Estimated by a model fitted to DFT

## hexagonal Co(10-11) on a NiSb2(110) substrate
ML-estimated r2SCAN+rVV10 results
W_sep: 3.04 J m-2

## Pm-3m HoHg(110) on Pnma IrSi(101)
ML-estimated r2SCAN+rVV10 results
W_sep: 2.82 J m-2

## Zr3Al3C5(0001) on a NiBr2(0001) substrate
ML-estimated r2SCAN+rVV10 results
remark: this method failed a lab check: work of separation
W_sep: 0.63 J m-2

## Pm-3m HfIr3(111) on P6/mmm BaAg5(11-21)
ML-estimated r2SCAN+rVV10 results
W_sep: 2.57 J m-2

## Na(110) on a ScTe(10-11) substrate
ML-estimated r2SCAN+rVV10 results
W_sep: 0.74 J m-2

## PdTe(10-10) on a BeO(10-10) substrate
ML-estimated r2SCAN+rVV10 results
remark: this method failed a lab check: work of separation
W_sep: 0.27 J m-2

## Na(110) on a NbC(100) substrate
ML-estimated r2SCAN+rVV10 results
W_sep: 0.99 J m-2

## TiSe2(0001) on a Rb2Se(111) substrate
ML-estimated r2SCAN+rVV10 results
remark: this method failed a lab check: work of separation
W_sep: 0.31 J m-2

## Sr2Nb5O9(001) on a ZnGa2O4(100) substrate
ML-estimated r2SCAN+rVV10 results
remark: this method failed a lab check: work of separation
W_sep: 2.32 J m-2

## P63/mmc CuScO2(10-10) on P-3m1 SnSe2(0001)
ML-estimated r2SCAN+rVV10 results
W_sep: 0.4 J m-2

## Fm-3m Cu(100) on P41212 SiO2(001)
ML-estimated r2SCAN+rVV10 results
remark: this method failed a lab check: work of separation
W_sep: 1.64 J m-2

## GeO2(101) (rutile type) covered by CuPd(110)
ML-estimated r2SCAN+rVV10 results
remark: this method failed a lab check: a work of adhesion's change between two substrates
W_sep: 1.65 J m-2

## BaGeO3(001) on a HfSiO4(110) substrate
ML-estimated r2SCAN+rVV10 results
W_sep: 0.87 J m-2

## Ce(111) on K-ended KMgF3(001) (cubic perovskite structure)
ML-estimated r2SCAN+rVV10 results
remark: this method failed a lab check: a work of adhesion's change between two substrates
W_sep: 0.63 J m-2

## Fm-3m Ac(111) on F-43m BN(110)
ML-estimated r2SCAN+rVV10 results
remark: this method failed a lab check: work of separation
W_sep: 1.43 J m-2

## AgGaSe2(110) on a MgB4(001) substrate
ML-estimated r2SCAN+rVV10 results
W_sep: 1.56 J m-2

## ThS2(100) on an InPO4(010) substrate
ML-estimated r2SCAN+rVV10 results
W_sep: 0.97 J m-2

## AlTi4N3(0001) on a BaNbO3(111) substrate
ML-estimated r2SCAN+rVV10 results
W_sep: 2.89 J m-2

## Pnma Co2Si(001) on P6/mmm MgB2(10-10)
ML-estimated r2SCAN+rVV10 results
W_sep: 4.8 J m-2

## rutile-type RuO2(101) covered by Cu3Au(111)
ML-estimated r2SCAN+rVV10 results
remark: this method has passed no lab check, and failed one on pairs that react
W_sep: 1.88 J m-2

## TiAl3(101) on a WC(11-20) substrate
ML-estimated r2SCAN+rVV10 results
W_sep: 4.17 J m-2

## Au(110) on a TiSe2(0001) substrate
ML-estimated r2SCAN+rVV10 results
W_sep: 0.94 J m-2

## Ti2N(111) on a MgBe2N2(10-11) substrate
ML-estimated r2SCAN+rVV10 results
remark: this method failed a lab check: work of separation
W_sep: 2.8 J m-2

## Fm-3m NaBr(100) on P212121 As2O5(100)
ML-estimated r2SCAN+rVV10 results
W_sep: 0.63 J m-2

## Fm-3m Cu(110) on Pnma LaYO3(100)
ML-estimated r2SCAN+rVV10 results
remark: this method failed a lab check: work of separation
W_sep: 1.32 J m-2

## ZrGe(010) on a Bi2GeO5(100) substrate
ML-estimated r2SCAN+rVV10 results
remark: this method failed a lab check: work of separation
W_sep: 2.59 J m-2

## Ru5Si3(010) on a TlF(001) substrate
ML-estimated r2SCAN+rVV10 results
remark: this method failed a lab check: work of separation
W_sep: 1.01 J m-2

## F-43m CuI(110) on P42/mnm GeO2(110)
ML-estimated r2SCAN+rVV10 results
W_sep: 0.57 J m-2

## MgAu(111) on a MgB2(10-10) substrate
ML-estimated r2SCAN+rVV10 results
W_sep: 2.34 J m-2

## Sc5Ge3(10-10) on a TiB(001) substrate
ML-estimated r2SCAN+rVV10 results
W_sep: 3.17 J m-2

## ZrTe3(001) on an AgLaOS(001) substrate
ML-estimated r2SCAN+rVV10 results
remark: this method failed a lab check: work of separation
W_sep: 0.85 J m-2

## Ga2Te5(100) on a CaGeN2(110) substrate
ML-estimated r2SCAN+rVV10 results
W_sep: 0.61 J m-2